{"compound": "amorphous Ge43Ag20Se17Sc20", "method": "ML-r2SCAN+rVV10", "remark": "a learned potential made the glass", "density [g/cm³]": 5.85}
{"compound": "amorphous Ti35W33Ge25La7 oxide", "method": "ML-r2SCAN+rVV10", "remark": "a learned potential made the glass", "density [g/cm³]": 4.80}
{"compound": "amorphous (ZnO)0.414(La2O3)0.183(WO3)0.272(SnO2)0.13", "method": "ML-r2SCAN+rVV10", "remark": "a learned potential made the glass", "density [g/cm³]": 6.44}
{"compound": "amorphous Si0.64B0.36O1.32N0.33", "method": "ML-r2SCAN+rVV10", "remark": "a learned potential made the glass", "density [g/cm³]": 2.19}
{"compound": "amorphous (GeO2)0.739(Y2O3)0.087(SnO2)0.174", "method": "ML-r2SCAN+rVV10", "remark": "a learned potential made the glass", "density [g/cm³]": 4.75}
{"compound": "amorphous S62W20Ni18 oxide", "method": "ML-r2SCAN+rVV10", "remark": "a learned potential made the glass", "density [g/cm³]": 3.80}
{"compound": "amorphous Al20B31P49 (at.%)", "method": "ML-r²SCAN", "remark": "a learned potential made the glass", "density [g/cm³]": 3.35}
{"compound": "amorphous P4Te61S35 (at.%)", "method": "ML-r2SCAN+rVV10", "remark": "a learned potential made the glass", "density [g/cm³]": 4.68}
{"compound": "Fe69Bi9P22 glass (at.%)", "method": "ML-r²SCAN", "remark": "a learned potential made the glass", "density [g/cm³]": 7.64}
{"compound": "Ni54Ta10B36 glass (at.%)", "method": "ML-r²SCAN", "remark": "a learned potential made the glass", "density [g/cm³]": 9.36}
{"compound": "amorphous La44Si34Al22 oxynitride with 16% N", "method": "ML-r2SCAN+rVV10", "remark": "a learned potential made the glass", "density [g/cm³]": 4.66}
{"compound": "Si-B-Zr-O-N glass (cation ratio Si:B:Zr = 65:18:17, N/(N+O) = 0.37)", "method": "ML-r2SCAN+rVV10", "remark": "a learned potential made the glass", "density [g/cm³]": 3.02}
{"compound": "amorphous Al75Ta25 oxide", "method": "ML-r2SCAN+rVV10", "remark": "a learned potential made the glass", "density [g/cm³]": 4.89}
{"compound": "amorphous Si79Ta21 oxide", "method": "ML-r2SCAN+rVV10", "remark": "a learned potential made the glass", "density [g/cm³]": 3.36}
{"compound": "amorphous Ga28Ge11Te61 (at.%)", "method": "ML-r2SCAN+rVV10", "remark": "a learned potential made the glass", "density [g/cm³]": 5.35}
{"compound": "amorphous Ge22As51Se27 (at.%)", "method": "ML-r2SCAN+rVV10", "remark": "a learned potential made the glass", "density [g/cm³]": 4.68}
{"compound": "amorphous (SnO2)0.574(ZnO)0.362(B2O3)0.064", "method": "ML-r2SCAN+rVV10", "remark": "a learned potential made the glass", "density [g/cm³]": 5.97}
{"compound": "amorphous (TiO2)0.519(Ta2O5)0.244(B2O3)0.119(Al2O3)0.119", "method": "ML-r2SCAN+rVV10", "remark": "a learned potential made the glass", "density [g/cm³]": 5.12}
{"compound": "amorphous Ni56B14P30 (at.%)", "method": "ML-r²SCAN", "remark": "a learned potential made the glass", "density [g/cm³]": 6.41}
{"compound": "amorphous (WO3)0.484(SiO2)0.463(B2O3)0.053", "method": "ML-r2SCAN+rVV10", "remark": "a learned potential made the glass", "density [g/cm³]": 3.96}
{"compound": "amorphous Ni26Ti35Al39", "method": "ML-r²SCAN", "remark": "a learned potential made the glass", "density [g/cm³]": 4.85}
{"compound": "amorphous Ge33Si19Te41Se7", "method": "ML-r2SCAN+rVV10", "remark": "a learned potential made the glass", "density [g/cm³]": 4.80}
{"compound": "amorphous (Bi2O3)0.5(K2O)0.32(B2O3)0.18", "method": "ML-r2SCAN+rVV10", "remark": "a learned potential made the glass", "density [g/cm³]": 5.97}
{"compound": "amorphous Zr47Hf22La19Ti12 oxide", "method": "ML-r2SCAN+rVV10", "remark": "a learned potential made the glass", "density [g/cm³]": 6.35}
{"compound": "amorphous Si57Ga30Zr13 oxide", "method": "ML-r2SCAN+rVV10", "remark": "a learned potential made the glass", "density [g/cm³]": 3.21}
{"compound": "amorphous (TiO2)0.532(ZrO2)0.266(GeO2)0.138(Al2O3)0.064", "method": "ML-r2SCAN+rVV10", "remark": "a learned potential made the glass", "density [g/cm³]": 4.33}
{"compound": "amorphous (SiO2)0.658(Nb2O5)0.181(La2O3)0.161", "method": "ML-r2SCAN+rVV10", "remark": "a learned potential made the glass", "density [g/cm³]": 4.02}
{"compound": "amorphous As59Sb16Se25 (at.%)", "method": "ML-r2SCAN+rVV10", "remark": "a learned potential made the glass", "density [g/cm³]": 5.00}
{"compound": "amorphous (SiO2)0.857(Ta2O5)0.143", "method": "ML-r2SCAN+rVV10", "remark": "a learned potential made the glass", "density [g/cm³]": 3.58}
{"compound": "Fe69B12P19 glass (at.%)", "method": "ML-r²SCAN", "remark": "a learned potential made the glass", "density [g/cm³]": 6.90}
{"compound": "amorphous Ge54Te7Se39 (at.%)", "method": "ML-r2SCAN+rVV10", "remark": "a learned potential made the glass", "density [g/cm³]": 4.94}
{"compound": "amorphous Hf73Al19Fe8 oxynitride with 26% N", "method": "ML-r2SCAN+rVV10", "remark": "a learned potential made the glass", "density [g/cm³]": 8.61}